Estimated by a model fitted to DFT

- monoclinic HfO2 in P21/c, Be on Hf's site next to Mg on Hf's site: estimated HSE06 binding energy (positive if they attract) (Be_Hf(-2) + Mg_Hf(-2) → Be_Hf–Mg_Hf(-4)) -0.53 eV
- 4H-silicon carbide in P63mc, hexagonal, nearest-neighbor Pt_C–Si_i pair: ML-HSE06 (remark: shallow levels aren't counted) transition level above valence band (+1/0) 1.76 eV
- wurtzite zinc oxide, nearest-neighbor Mo_Zn–Te_O pair: ML-HSE06 binding energy (positive if they attract) (Fermi level at the conduction band's bottom) 0.33 eV
- MgO in Fm-3m, Ag on Mg's site next to interstitial H: ML-estimated HSE06 binding energy (positive if they attract) (Fermi level at mid-gap) 1.06 eV
- wurtzite aluminum nitride, migration of the iron interstitial, q = +1: surrogate r2SCAN migration barrier 1.21 eV
- cubic Sc2O3 in Ia-3, Hf on Sc's site next to a vacancy of Sc: estimated HSE06 (remark: shallow levels aren't counted) transition level below conduction band (+1/-2) 4.14 eV
- hafnium silicate (HfSiO4) in I41/amd, tetragonal, nearest-neighbor Ni_Si–Va_O pair: ML-estimated HSE06 binding energy (positive if they attract) (Ni_Si(-1) + v_O(+2) → Ni_Si–v_O(+1)) 2.37 eV
- h-boron nitride in P63/mmc, hexagonal, nearest-neighbor As_N–Ge_B pair: ML-predicted HSE06 (remark: shallow levels aren't counted) transition level above valence band (+1/0) 2.95 eV
- cubic aluminum arsenide, nearest-neighbor F_As–W_Al pair: ML-HSE06 binding energy (positive if they attract) (Fermi level at the valence band's top) -0.68 eV
- α-quartz germanium dioxide, nearest-neighbor I_O–Te_O pair: surrogate HSE06 binding energy (positive if they attract) (I_O(+1) + Te_O(+1) → I_O–Te_O(+2)) 0.17 eV
- monoclinic gallium oxide, nearest-neighbor In_Ga–Ta_Ga pair: ML-predicted HSE06 binding energy (positive if they attract) (In_Ga(0) + Ta_Ga(+1) → In_Ga–Ta_Ga(+1)) 0.04 eV
- α-Al2O3 in R-3c, Ga on Al's site next to Sb on Al's site: estimated HSE06 (remark: shallow levels aren't counted) transition level above valence band (0/-2) 6.88 eV
- zinc blende indium phosphide, nearest-neighbor Mg_In–Y_In pair: surrogate HSE06 binding energy (positive if they attract) (between neutral defects) 0 eV
- CuAu-type InGaAs2, nearest-neighbor C_As–C_As pair, long-range-ordered alloy: ML-estimated HSE06 binding energy (positive if they attract) (C_As(-1) + C_As(-1) → C_As–C_As(-2)) -0.48 eV
- wurtzite GaN in P63mc, S on N's site next to Zr on Ga's site: surrogate HSE06 binding energy (positive if they attract) (S_N(+1) + Zr_Ga(+1) → S_N–Zr_Ga(+2)) -0.73 eV
- Y2O3 in Ia-3, I migration by the vacancy mechanism, bixbyite, on O's site, paired with a vacancy of O, charge +1: surrogate r2SCAN migration barrier 2.96 eV
- SiO2 in P3221, N migration by the vacancy mechanism, α-quartz, on O's site, paired with a vacancy of O, charge +3: estimated HSE06 migration barrier 3.49 eV
- diamond cubic silicon, nearest-neighbor S_Si–Be_i pair: ML-predicted HSE06 binding energy (positive if they attract) (S_Si(0) + Be_i(0) → S_Si–Be_i(0)) 1.2 eV
- beta-Si3N4 in P63/m, Al on Si's site next to interstitial O: ML-predicted HSE06 binding energy (positive if they attract) (Fermi level at mid-gap) -0.46 eV
- ceria (CeO2) in Fm-3m, Mn on Ce's site next to Sn on Ce's site: ML-predicted HSE06 (remark: shallow levels aren't counted) transition level above valence band (+1/0) 1.2 eV
- cubic indium oxide, nearest-neighbor Al_In–S_O pair: ML-predicted HSE06 (remark: shallow levels aren't counted) transition level above valence band (+2/0) 1.75 eV
- zinc-blende CdTe in F-43m, P on Te's site next to interstitial Co: ML-HSE06 binding energy (positive if they attract) (between neutral defects) 2.09 eV
- zinc blende ZnS in F-43m, cubic, nearest-neighbor F_S–F_S pair: ML-HSE06 (remark: shallow levels aren't counted) transition level above valence band (0/-2) 3.23 eV
- HZO (HfZrO4) in Pc, monoclinic, nearest-neighbor K_Zr–O_i pair, long-range-ordered alloy: ML-HSE06 binding energy (positive if they attract) (between neutral defects) 1.53 eV
- zinc-blende GaAs in F-43m, interstitial Co next to interstitial Cr: ML-predicted HSE06 binding energy (positive if they attract) (between neutral defects) 0.39 eV
- tetragonal tin monoxide, nearest-neighbor Al_Sn–Cd_Sn pair: surrogate HSE06 (remark: shallow levels aren't counted) transition level above valence band (+1/-1) 0.17 eV
- monoclinic zirconia, nearest-neighbor Mg_Zr–C_i pair: ML-predicted HSE06 binding energy (positive if they attract) (Fermi level at the host's own trapped hole's level) 0.62 eV
- bulk 2H-tungsten diselenide, migration of the zirconium interstitial, q = +2: ML-predicted r2SCAN migration barrier 1.69 eV
- 2H-MoS2 in P63/mmc, Be on Mo's site next to Re on Mo's site: surrogate HSE06 (remark: shallow levels aren't counted) transition level above valence band (-1/-2) 0.9 eV
- fluorite-type calcium fluoride, migration of the bromine interstitial, q = -1: estimated r2SCAN migration barrier 0.73 eV